{"formula": "La3Ge4", "sg": "Immm", "xc": "ML-r²SCAN", "ρ(300 K) [micro-ohm cm]": 88}
{"formula": "Ir3P4RhSm4", "sg": "P4_2, no. 77", "xc": "ML-r²SCAN", "plasma energy [eV]": 2.52}
{"formula": "Cu2Ga2Pt3", "sg": "Ibam, no. 72", "xc": "ML-r²SCAN", "bulk modulus [GPa]": 181}
{"formula": "O6PdSb2", "sg": "P-31m, no. 162", "case": "temperature: 300 K", "xc": "ML-r²SCAN", "kL (no isotope scattering) [W/m-K]": 16.4}
{"formula": "AgAl2Sn", "sg": "P6_3/mmc, no. 194", "case": "(11-22) face", "xc": "ML-r²SCAN", "surface energy γ [J/m^2]": 0.62}
{"formula": "HgSeTl", "sg": "C2/m, no. 12", "case": "(2 0 1) face, from the bulk band edges", "xc": "ML-HSE06", "ionization potential [eV]": 4.60}
{"formula": "Ge5Hf2Si3Y5", "sg": "F-43m, no. 216", "xc": "ML-r²SCAN", "G [GPa]": 55}
{"formula": "Si/In0.0625Al0.9375As0.5P0.5 heterojunction, coherently strained to (001)-oriented Si0.5Ge0.5", "xc": "ML-HSE06 + spin-orbit coupling", "remark": "this method failed a lab check", "barrier height for holes going from Si to In0.0625Al0.9375As0.5P0.5 [eV]": 0.46}
{"formula": "Na2V5SO4", "sg": "P3m1", "case": "neutral V vacancy, V-rich", "xc": "ML-r²SCAN", "defect formation enthalpy ΔHf [eV]": 1.00}
{"formula": "LaCd(110)/SrZn2As2(10-11) Schottky contact", "xc": "ML-r²SCAN+rVV10 with HSE06 band edges", "remark": "this method failed a lab check", "ΦBn [eV]": 0.43}
{"formula": "Ba2S4Sn", "sg": "Pna2_1, no. 33", "xc": "ML-r²SCAN", "effective mass of holes [m_0]": 2.32}
{"formula": "21.2Al2O3-33.9SnO2-23SiO2-21.8ZnO glass (mol%)", "xc": "ML-r²SCAN+rVV10", "remark": "a learned potential made the glass", "elastic modulus [GPa]": 116}
{"formula": "27.8Nb2O5-54.3HfO2-13.2SiO2-4.6Ta2O5 glass (mol%)", "xc": "ML-r²SCAN+rVV10", "remark": "a learned potential made the glass", "elastic modulus [GPa]": 93}
{"formula": "amorphous SiMgScON (25.2 at.% Si, 10.3 at.% Mg, 3.9 at.% Sc, 48.5 at.% O and 12.1 at.% N)", "xc": "ML-r²SCAN", "remark": "a learned potential made the glass", "per-atom formation energy [eV atom⁻¹]": -2.58}
{"formula": "Si0.62Nb0.32Y0.06O1.11N0.68 glass", "xc": "ML-r²SCAN with HSE06's shift", "remark": "a learned potential made the glass; this method failed a lab check", "estimated Eg (Tauc) [eV]": 3.45}
{"formula": "BaO12Sr3Zr4", "sg": "Pm, no. 6", "xc": "ML-HSE06", "electronic dielectric constant": 4.05}
{"formula": "P-3m1 Nd2O3(0001) on Pbca ZnAs(001)", "xc": "ML-r²SCAN+rVV10 with HSE06 band edges", "remark": "4f levels left out", "barrier height for holes going from Nd2O3 to ZnAs [eV]": -2.62}
{"formula": "In0.625Al0.375As0.6875P0.3125/In0.625Ga0.375As on GaAs(110)", "xc": "ML-HSE06 + spin-orbit coupling", "remark": "this method failed a lab check", "barrier height for electrons going from In0.625Al0.375As0.6875P0.3125 to In0.625Ga0.375As [eV]": -0.42}
{"formula": "Sb21Ge16P21Te42 glass", "xc": "ML-r²SCAN+rVV10", "remark": "a learned potential made the glass", "mass per unit volume [g/cm³]": 5.33}
{"formula": "CsF6Fr2Sc", "sg": "Fm-3m, no. 225", "xc": "ML-r²SCAN", "electron band mass [m_0]": 0.43}
{"formula": "crystalline HfTiN2/HfO2 gate stack", "xc": "ML-r²SCAN", "remark": "a learned potential made the glass", "unrelaxed interfacial separation energy per unit area [J/m^2]": 2.40}
{"formula": "SrHf0.5Ge0.5O3/BiAlO3 heterojunction, coherently strained to (001)-oriented LaAlO3", "xc": "an ML model of a dielectric-dependent hybrid + spin-orbit coupling", "remark": "this method failed a lab check", "barrier height for electrons going from SrHf0.5Ge0.5O3 to BiAlO3 [eV]": -2.78}
{"formula": "Al0.3125Ga0.6875As/Al0.3125Ga0.6875As0.875P0.125 on Ge(110)", "xc": "ML-HSE06 + spin-orbit coupling", "remark": "this method failed a lab check", "barrier height for holes going from Al0.3125Ga0.6875As to Al0.3125Ga0.6875As0.875P0.125 [eV]": 0.05}
{"formula": "(Hg,Ta)Ox-inserted amorphous SiO2/HfO2 (inserted cations: 50% Hg, 50% Ta)", "xc": "ML-r²SCAN", "remark": "a learned potential made the glass; this method failed a lab check; the HfO2 is largely crystalline", "ΔVt [V]": -0.603}
{"formula": "Bi6Eu3Mn", "sg": "R-3, no. 148", "xc": "ML-r²SCAN+U", "plasma energy [eV]": 2.11}
{"formula": "Na3Sb(0001)/MgGeN2(010) junction", "xc": "ML-r²SCAN+rVV10", "remark": "this method failed a lab check", "ideal work of separation (W_sep) [J/m^2]": 0.83}
{"formula": "60.2GeO2-24.5TiO2-13.3TeO2-2Ta2O5 glass (mol%)", "xc": "ML-r²SCAN with HSE06's shift", "remark": "a learned potential made the glass; this method failed a lab check", "estimated Eg (Tauc) [eV]": 4.40}
{"formula": "GaW2Zn3", "sg": "P6_3/mmc, no. 194", "case": "(21-30) face", "xc": "ML-r²SCAN", "surface energy γ [J/m^2]": 1.89}
{"formula": "fergusonite holmium orthotantalate", "sg": "C2/c, no. 15", "case": "fluorine substitutional on oxygen", "xc": "ML-r²SCAN with HSE06 band edges", "remark": "further charges may be stable; 4f levels left out", "acceptor ionization energy (0/-) [eV]": 4.99}
{"formula": "AsGaMg2O6", "sg": "R3, no. 146", "xc": "ML-r²SCAN", "average lattice thermal conductivity κL at room temperature without isotope scattering (Boltzmann transport equation, r2SCAN) [W/m-K]": 13.0}
{"formula": "Al2As3Rb3", "sg": "P2_1/m, no. 11", "case": "barium substitutional on rubidium", "xc": "ML-HSE06", "remark": "further charges may be stable", "ε(+/0) − Ev [eV]": 1.92}
{"formula": "B6MoRe2", "sg": "R-3m, no. 166", "case": "(11-23) face", "xc": "ML-r²SCAN", "surface energy γ [J/m^2]": 3.19}